Estimates from a network trained on simulations for known or invented materials

| Crystal | Symmetry | System | Theory | Average electron effective mass [m_e] |
|---|---|---|---|---|
| Ba2Ge3PoO10 | P2_1 | carriers: electrons | ML-HSE06 with spin-orbit coupling where it matters, over all directions | 1.45 |
| KHgAlF6 | P-31c | - | ML-r2SCAN | 0.89 |
| Rb2Cd3Cl8 | C2/m | - | ML-r2SCAN+rVV10 | 0.47 |
| AgInW2O8 | C2/c | - | ML-r2SCAN | 2.38 |
| KLiRuF6 | Pmma | - | ML-r2SCAN | 37 |
| B2Te3P8S3Br6 | P2_1/m | - | ML-r2SCAN+rVV10 | 1.97 |
| NaAsS3 | C2/c | - | ML-r2SCAN | 1.29 |
| NaYZrS4 | P3 | - | ML-r2SCAN | 1.13 |
| Ge(N3)3 | P-1 | - | ML-r2SCAN+rVV10 | 3.3 |
| La2SeS2 | Cmc21 | - | ML-r2SCAN+rVV10 | 0.59 |
| Li2Ca2Ag3PbCl11 | Imma | - | ML-r2SCAN+rVV10 | 0.83 |
| TlIn2WF8 | C2/m | - | ML-r2SCAN+U | 0.77 |
| C26H18I6FeN10S2 | P-1 | - | ML-r2SCAN+rVV10 | 4.5 |
| GeAs2S5 | C2/c | - | ML-r2SCAN+rVV10 | 0.91 |
| DyCo(CN)6 | P63/mmc | - | ML-r2SCAN | 1.92 |
| CuTa2(As2O7)3 | P2_1/c | - | ML-r2SCAN | 14.0 |